# Learned estimates of DFT results for materials that may not exist (not calculations)

RbKV2O6 [C2/c] by ML-r2SCAN => distance to the next conduction band of its spin 0.02 eV
MoCu$_{2}$S$_{4}$ [P$\bar{4}$2m] by ML-r²SCAN+rVV10 and r²SCAN => largest longitudinal d 1.9 pC/N
Ga$_{2}$Pt$_{2}$Fe [C2/m] by ML-r2SCAN => largest atomic moment 3.18 μB
FrAsO3 [R-3] by ML-r²SCAN+rVV10 shifted to the HSE06 gap => refractive index at 589 nm (across c) 1.83
gallium(010)/strontium oxide (110) by ML-r²SCAN+rVV10 (remark: this method failed a lab check) => contact angle 76 degrees
Ni$_{12}$Zr$_{2}$Ge$_{7}$ [P$\bar{6}$] by ML-r2SCAN => highest plasma frequency 2.94 eV
IrRh$_{6}$Sc [Fm$\bar{3}$m] by ML-r2SCAN => density 12.4 g/cm³
Ta$_{2}$Sc$_{2}$CaN$_{6}$ [I4/mmm] by ML-r2SCAN => formation energy with spin-orbit coupling -1.63 eV/atom